Estimates, from a fitted model

compound | ML-estimated band gap [eV]
Cs6Hg11Se14: 1.89
Ca2ErNbO6: 3.97
GdV(TeO4)2: 2.60
ordered Zn0.5Cd0.5GeN2 [I-4]: 2.48
CaNiF4: 5.76
C0.75Si2.25H6O3N4: 6.19
La1.6Y0.4Se3: 1.44
C3N [Cmmm]: 2.69
GaP0.1N0.9: 2.87
Fe2.621Cr0.15Mn0.203O4: 1.66
Ce0.8Sm0.2TmS3: 1.42
YbCsSn2S6: 1.89
AgGaAsSe4: 1.80
Na3GdV2O8: 3.56
Ba3AlSbS6: 2.69
Nb6VCo3RuO22: 1.80
PrGa3O6: 4.34
Ag3SI0.65Br0.35: 1.00
ScNi0.92Co0.08Sb: 0.30
CsSbTe2O7 [C2]: 3.78
InBi2H15C5Cl4: 2.74
H4C9SN: 1.82
K3AlSe3: 3.20
Rb2CdGeTe4 [I-42m]: 1.35
Zn0.98TeCd0.02: 2.25
Ag2SrGeSe4: 1.38
ordered BaSrB2O5: 5.45
Al3AsP2: 2.22
K4Y2Mn3S8: 2.54
Cs3NaO2: 2.30
Sr2.94Ca0.06Al2Ge6O18: 5.26
Cs0.5Rb0.5ScMo2O8: 3.76